Surrogate-model predictions for materials that may not exist

Calculations on the cubic RbCl(100)/cubic PrCd(110) interface, coincidence cell 4 with ML-r2SCAN+rVV10 (remark: this method failed a lab check) yield a work of separation of 0.48 J/m².
Calculations on a-SiAlTaON (14.4 at.% Si, 13 at.% Al, 8.6 at.% Ta, 52.5 at.% O and 11.5 at.% N) with ML-r²SCAN (remark: a learned potential made the glass) yield a formation energy of -2.59 eV/atom.
Calculations on the (1 0 0) Ag4(SO4)W surface [P213] with ML-r²SCAN yield an ionization energy of 6.04 eV.
Calculations on amorphous silicon aluminum magnesium oxide (Al/(Si+Al+Mg) = 0.29, Mg/(Si+Al+Mg) = 0.17) with ML-r²SCAN (remark: a learned potential made the glass) yield a formation energy of -2.97 eV/atom.
With ML-r2SCAN+rVV10 with HSE06 band edges, we obtain for P63/mmc MoSe2(0001) on P-1 HfZrO4(001) [baddeleyite (001)] a valence offset (film less substrate) of 2.61 eV.
Calculations on Li2Ca2Si5O13 [P-1] with ML-r²SCAN yield a mean lattice thermal conductivity with one isotope of each element at 300 K by the Boltzmann equation in r2SCAN of 2.06 W/(m K).
With ML-GGA-PBEsol, we obtain for V2Pd8Ag [C2/m] a shear modulus of 67 GPa.
With ML-r²SCAN, we obtain for the (1 1 -2) surface of La6NiRu2 intermetallic [C2/m] a surface energy of 0.64 J/m2.